| Crystal | Symmetry | Theory | Density [g/cm3] |
|---|---|---|---|
| CdPtO2 | Pmmm | ML-HSE06 hybrid DFT | 10.5 |